{"formula": "orthorhombic Tl₂W₃O₁₀", "sg": "Pna2₁, no. 33", "case": "oxygen self-interstitial (Oᵢ)", "xc": "ML-HSE06 hybrid DFT", "remark": "further charges may be stable", "trap level Et − Ev (+/0) [eV]": 1.16}
{"formula": "cubic Sc₂GeSe₄", "sg": "Fd3̄m, no. 227", "case": "selenium-site nickel (NiSe)", "xc": "ML-r2SCAN+rVV10 with HSE06 band edges", "remark": "further charges may be stable", "trap level Et − Ev (+/0) [eV]": 0.27}
{"formula": "rhombohedral MgTiO₃ (magnesium titanium trioxide)", "sg": "R3̄, no. 148", "case": "oxygen-site chlorine (ClO)", "xc": "ML-HSE06 hybrid DFT", "remark": "further charges may be stable", "trap level Et − Ev (+/0) [eV]": 4.16}
{"formula": "hexagonal FeSe (iron monoselenide)", "sg": "P6₃mc, no. 186", "case": "iron-site indium (InFe)", "xc": "ML-HSE06 hybrid DFT", "remark": "further charges may be stable", "trap level Et − Ev (+/0) [eV]": 0.55}
{"formula": "MgHgCd2Se4", "sg": "I-42m", "case": "Rh on Cd's site", "xc": "ML-HSE06 hybrid DFT", "remark": "further charges may be stable", "trap level Et − Ev (+/0) [eV]": 0.61}
{"formula": "trigonal Cs₃AcBi₂Se₆", "sg": "P3̄m1, no. 164", "case": "cesium-site copper (CuCs)", "xc": "ML-HSE06 hybrid DFT", "remark": "further charges may be stable", "trap level Et − Ev (+/0) [eV]": 0.37}
{"formula": "Sr2V2O7", "sg": "C2/m", "case": "Fe on V's site", "xc": "ML-HSE06 hybrid DFT", "remark": "further charges may be stable", "trap level Et − Ev (+/0) [eV]": 1.19}
{"formula": "h-yttrium indate", "case": "indium-site manganese (MnIn)", "xc": "ML-r2SCAN with HSE06 band edges", "remark": "further charges may be stable", "trap level Et − Ev (+/0) [eV]": 1.31}
{"formula": "Sc4AlN5", "sg": "P63/mmc", "case": "S on N's site", "xc": "ML-HSE06 hybrid DFT", "remark": "further charges may be stable", "trap level Et − Ev (+/0) [eV]": 1.39}
{"formula": "monoclinic CaH₂P₂O₇ (calcium dihydrogen pyrophosphate)", "sg": "C2/c, no. 15", "case": "oxygen-site chlorine (ClO)", "xc": "ML-r2SCAN with HSE06 band edges", "remark": "further charges may be stable", "trap level Et − Ev (+/0) [eV]": 4.69}
{"formula": "cubic HfOS (hafnium oxysulfide)", "sg": "P2₁3, no. 198", "case": "oxygen-site fluorine (FO)", "xc": "ML-r2SCAN with HSE06 band edges", "remark": "further charges may be stable", "trap level Et − Ev (+/0) [eV]": 3.81}
{"formula": "Ga7AlP8", "sg": "F-43m", "case": "Si on Al's site", "xc": "ML-r2SCAN with HSE06 band edges", "remark": "further charges may be stable", "trap level Et − Ev (+/0) [eV]": 2.21}
{"formula": "orthorhombic Y₂W₃O₁₂ (yttrium tungstate)", "sg": "Pbcn, no. 60", "case": "yttrium-site zirconium (ZrY)", "xc": "ML-r2SCAN with HSE06 band edges", "remark": "further charges may be stable", "trap level Et − Ev (+/0) [eV]": 4.94}
{"formula": "double perovskite strontium magnesium tungstate", "sg": "I4/m, no. 87", "case": "magnesium-site yttrium (YMg)", "xc": "ML-r2SCAN with HSE06 band edges", "remark": "further charges may be stable", "trap level Et − Ev (+/0) [eV]": 3.97}
{"formula": "tetragonal Ba₂TiO₄ (dibarium titanate)", "sg": "P4₃22, no. 95", "case": "vacancy on the titanium sublattice (VTi)", "xc": "ML-r2SCAN with HSE06 band edges", "remark": "further charges may be stable", "trap level Et − Ev (+/0) [eV]": 1.26}
{"formula": "hexagonal K₂Se₂ (dipotassium diselenide)", "sg": "P6̄2m, no. 189", "case": "vacancy on the selenium sublattice (VSe)", "xc": "ML-r2SCAN+rVV10 with HSE06 band edges", "remark": "further charges may be stable", "trap level Et − Ev (+/0) [eV]": 0.32}
{"formula": "tetragonal Sr₄MgBe₅SnAs₈", "sg": "P4mm, no. 99", "case": "vacancy on the strontium sublattice (VSr)", "xc": "ML-r2SCAN with HSE06 band edges", "remark": "further charges may be stable", "trap level Et − Ev (+/0) [eV]": 0.01}
{"formula": "orthorhombic MgHg₂Se₃", "sg": "Imm2, no. 44", "case": "hydrogen interstitial defect (Hᵢ)", "xc": "ML-HSE06 hybrid DFT", "remark": "further charges may be stable", "trap level Et − Ev (+/0) [eV]": 0.98}
{"formula": "monoclinic Ag₂CdSiTeSe₃", "sg": "Cm, no. 8", "case": "cadmium-site tantalum (TaCd)", "xc": "ML-HSE06 hybrid DFT", "remark": "further charges may be stable", "trap level Et − Ev (+/0) [eV]": 0.96}
{"formula": "monoclinic Cu₂HgSiTe₃S", "sg": "Cm, no. 8", "case": "silicon-site carbon (CSi)", "xc": "ML-r2SCAN+rVV10 with HSE06 band edges", "remark": "further charges may be stable", "trap level Et − Ev (+/0) [eV]": 0.09}
{"formula": "monoclinic Y₂PtSe₄", "sg": "P2₁/c, no. 14", "case": "vacancy on the platinum sublattice (VPt)", "xc": "ML-r2SCAN+rVV10 with HSE06 band edges", "remark": "further charges may be stable", "trap level Et − Ev (+/0) [eV]": 0.26}
{"formula": "Zn4S3Se", "sg": "P-43m", "case": "Al on Zn's site", "xc": "ML-HSE06 hybrid DFT", "remark": "further charges may be stable", "trap level Et − Ev (+/0) [eV]": 3.03}
{"formula": "Ba5SnTe6", "sg": "C2/m", "case": "Dy on Sn's site", "xc": "ML-r2SCAN+rVV10 with HSE06 band edges", "remark": "further charges may be stable; 4f levels left out", "trap level Et − Ev (+/0) [eV]": 2.25}
{"formula": "monoclinic K₂Cu₂ZrS₄", "sg": "C2/m, no. 12", "case": "sulfur on the copper site (SCu)", "xc": "ML-r2SCAN with HSE06 band edges", "remark": "further charges may be stable", "trap level Et − Ev (+/0) [eV]": 0.38}